Machine-learning estimates, not calculations

| crystal | space group | case | functional | remark | result |
|---|---|---|---|---|---|
| 2H-WS2 | P63/mmc | complex of H at an interstitial site and interstitial Cr at nearest-neighbour separation | surrogate HSE06 | - | energy gain upon Cr_i(+1) + H_i(0) → Cr_i–H_i(+1) 1.57 eV |
| low quartz (SiO2) | - | Ge on Si's site next to Nb on Si's site | ML-predicted HSE06 | - | binding energy (positive if they attract) (between neutral defects) 0.11 eV |
| monoclinic ZrO2 | - | Ga on Zr's site next to interstitial O | ML-HSE06 | - | fixed-charge binding energy for Ga_Zr(-1) + O_i(0) → Ga_Zr–O_i(-1) 0.44 eV |
| BAs | F-43m | Ti interstitial in the +4 charge state, zinc-blende | ML-r2SCAN | - | migration enthalpy 2.77 eV |
| HfO2 | P21/c | Mg_i, q = 0, monoclinic | ML-estimated r2SCAN | - | migration enthalpy 2.33 eV |
| wurtzite BeO | - | selenium on the oxygen site beside antimony replacing a beryllium atom | ML-estimated HSE06 | - | binding energy (positive if they attract) (Sb_Be(-1) + Se_O(0) → Sb_Be–Se_O(-1)) 1.25 eV |
| InGaZnO4 | P2/m | Na occupying one Ga site and B on the In sublattice on neighbouring sites, an ordered alloy | ML-estimated HSE06 | - | binding energy (positive if they attract) (B_In(0) + Na_Ga(-1) → B_In–Na_Ga(-1)) 0.89 eV |
| wurtzite GaN | - | interstitial Be beside Ge substituting for Ga | surrogate HSE06 | shallow levels aren't counted | +3/+1 thermodynamic level (from VBM) 2.68 eV |
| alpha-Al2O3 | - | one Fe atom in place of a host Al atom paired with Se substituting for O at nearest-neighbour distance | surrogate HSE06 | - | charge-conserving binding energy for Fe_Al(-1) + Se_O(0) → Fe_Al–Se_O(-1) 0.51 eV |
| zinc-blende CdTe | - | Ge on Cd's site next to interstitial C | estimated HSE06 | shallow levels aren't counted | +2/0 charge-state transition energy above the VBM 0.71 eV |
| diamond (C) | - | complex of phosphorus substituting for carbon and a H_i interstitial | ML-estimated HSE06 | - | binding energy (positive if they attract) (Fermi level at mid-gap) 0.21 eV |
| β-Si3N4 | - | nearest-neighbour configuration of Be on the Si sublattice and the Ag-on-Si substitution | ML-estimated HSE06 | - | binding energy (positive if they attract) (Ag_Si(-2) + Be_Si(-2) → Ag_Si–Be_Si(-4)) -1.33 eV |